Neural-network predictions for real and hypothetical materials (not calculations).

P-3m1 Zr5Te6 (10-11) deposited on Pm-3m CsPbCl3 (100) was studied in ML-r2SCAN+rVV10 with HSE06 band edges (remark: this method failed a lab check), where its electron Schottky barrier equals 0.3 eV.
C2/c Cu6Sn5 (100) deposited on F-43m ZnS (100) was studied in ML-r2SCAN+rVV10 with HSE06 band edges (remark: this method failed a lab check), where its electron Schottky barrier equals 1.7 eV.
Within ML-r2SCAN+rVV10 with HSE06 band edges, P-31c Ti3O(0001) on Fm-3m Li3Sb(110), fit 2 (remark: this method failed a lab check) is found to have an electron Schottky barrier of 0.1 eV.
P2_12_12 Pd7Se4 (110) deposited on P3_121 GaPO4 (0001) was studied in ML-r2SCAN+rVV10 with HSE06 band edges (remark: this method failed a lab check), where its electron Schottky barrier equals 3.1 eV.
Fm-3m LuS (100) deposited on Pnma BeAl2O4 (010) was studied in ML-r2SCAN+rVV10 with HSE06 band edges (remark: this method failed a lab check), where its electron Schottky barrier equals 2.5 eV.
P-6m2 NbN(10-10) on Fm-3m Na2Te(111) was studied in ML-r2SCAN+rVV10 with HSE06 band edges (remark: this method failed a lab check), where its electron Schottky barrier equals 2.5 eV.
Within ML-r2SCAN+rVV10 with HSE06 band edges, Fd-3m NdPt2 (110) deposited on R-3 MgPdF6 (01-12) (remark: this method failed a lab check; 4f levels left out) is found to have an electron Schottky barrier of 0.8 eV.
P4/mmm TiAl(101) on Pnma SrCO3(101) was studied in ML-r2SCAN+rVV10 with HSE06 band edges (remark: this method failed a lab check), where its electron Schottky barrier equals 1.9 eV.
Fm-3m Pt (111) deposited on P-3m1 Nd2O3 (0001) was studied in ML-r2SCAN+rVV10 with HSE06 band edges (remark: this method failed a lab check; 4f levels left out), where its electron Schottky barrier equals 3.0 eV.
I4/mmm In (101) deposited on Fm-3m K2Te (110), fit 3 was studied in ML-r2SCAN+rVV10 with HSE06 band edges (remark: this method failed a lab check), where its electron Schottky barrier equals 0.9 eV.
Within ML-r2SCAN+rVV10 with HSE06 band edges, P6_3/mmc Ho (10-11) deposited on F-43m AlSb (110) (remark: this method failed a lab check; 4f levels left out) is found to have an electron Schottky barrier of 0.8 eV.
Cmcm LaRh (010) deposited on I-42d CuAlTe2 (110) was studied in ML-r2SCAN+rVV10 with HSE06 band edges (remark: this method failed a lab check), where its electron Schottky barrier equals 1.2 eV.